Estimates for ideal, clean interfaces

1. P63/mmc Co(0001) on Fm-3m Au(100): ML-estimated r2SCAN+rVV10 interface separation energy 3.29 J m-2
2. cubic scandium trialuminide (100)/tetragonal BaNb4O6(100) interface: ML-estimated r2SCAN+rVV10 interface separation energy 3.11 J m-2
3. Fd-3m LuIr2(100) on P42/n Zr3Si(110): ML-estimated r2SCAN+rVV10 interface separation energy 4.4 J m-2
4. P4/mmm TiAl(001) on Pnnm CrB4(001): ML-estimated r2SCAN+rVV10 interface separation energy 5.37 J m-2
5. hexagonal pentatitanium trisilicide (10-11)/orthorhombic Ta5B6(010) interface: ML-estimated r2SCAN+rVV10 interface separation energy 4.92 J m-2
6. Pb(111) on Ta-ended TaN(0001) (tungsten carbide structure): ML-estimated r2SCAN+rVV10 (remark: this method has passed no lab check, and failed one on pairs that react) work of interfacial separation per unit area 2.97 J m-2
7. tetragonal copper aluminum ditelluride (001)/orthorhombic barium indate (100) interface: ML-estimated r2SCAN+rVV10 interface separation energy 2.93 J m-2
8. P4/mmm TaRu(111) on P-3m1 Rb2PtC2(10-10): ML-estimated r2SCAN+rVV10 (remark: this method failed a lab check: work of separation) interface separation energy 0.6 J m-2
9. cubic germanium(100)/tetragonal Sr3Ti2O7(001) interface: ML-estimated r2SCAN+rVV10 interface separation energy 1.41 J m-2
10. Mo(110) on ZnF2(100) (rutile structure): ML-estimated r2SCAN+rVV10 (remark: this method has passed no lab check, and failed one on pairs that react) work of interfacial separation per unit area 1.66 J m-2
11. rhombohedral bismuth(01-12)/tetragonal Ba4As2O(001) interface: ML-estimated r2SCAN+rVV10 (remark: this method failed a lab check: work of separation) interface separation energy 0.78 J m-2
12. rhombohedral arsenic(0001)/trigonal magnesium bromide (0001) interface: ML-estimated r2SCAN+rVV10 (remark: this method failed a lab check: work of separation) interface separation energy 0.26 J m-2
13. tetragonal zirconium silicon sulfide (001)/tetragonal CZTS(100) interface: ML-estimated r2SCAN+rVV10 (remark: this method failed a lab check: work of separation) interface separation energy 0.32 J m-2
14. cubic TiRe(110)/hexagonal hafnium diboride (0001) interface: ML-estimated r2SCAN+rVV10 interface separation energy 6.16 J m-2
15. hexagonal V2GaC(0001)/trigonal Mg4Ta2O9(0001) interface: ML-estimated r2SCAN+rVV10 (remark: this method failed a lab check: work of separation) interface separation energy 2.65 J m-2
16. cubic V3Sb(110)/tetragonal zinc fluoride (110) interface: ML-estimated r2SCAN+rVV10 (remark: this method failed a lab check: work of separation) interface separation energy 2.23 J m-2